Calculated results with some random noise added

{"formula": "α-quartz SiO2", "case": "As_Si-V_Si pair", "xc": "approximate DFT-HSE06", "remark": "As_Si–v_Si(-3) may not be converged; As_Si–v_Si(-5) can rearrange into a lower defect; the host may rearrange around As_Si–v_Si(-5); As_Si–v_Si(-5) may not be converged", "(5-/3-) thermodynamic transition level above the valence band edge [eV]": 6.58}
{"formula": "theta-Al2O3", "sg": "C2/m", "case": "Mg on Al's site next to a vacancy of Al", "xc": "approximate DFT-HSE06", "remark": "the host may rearrange around Mg_Al–v_Al(+1); Mg_Al–v_Al can rearrange into a lower defect", "(-/+) thermodynamic transition level below the conduction band edge [eV]": 5.31}
{"formula": "Si", "case": "Te_Si-Te_Si pair", "xc": "approximate DFT-HSE06", "binding energy of the complex for neutral defects (positive means attraction) [eV]": 1.47}
{"formula": "4H-SiC", "sg": "P63mc", "case": "defect pair of arsenic incorporated on the silicon sublattice and vanadium incorporated on the silicon sublattice", "xc": "approximate DFT-HSE06", "binding energy of the complex for As_Si• + vanadium_Si• ⇌ (As_Si-vanadium_Si)•• (positive means attraction) [eV]": -0.77}
{"formula": "monoclinic HfO2", "case": "Sc_Hf-V_O pair", "xc": "approximate DFT-HSE06", "(+/2+) thermodynamic transition level above the valence band edge [eV]": 0.4}
{"formula": "wurtzite AlN", "sg": "P63mc", "case": "Si on Al's site next to Zn on Al's site", "xc": "approximate DFT-HSE06", "binding energy of the complex for neutral defects (positive means attraction) [eV]": 5.52}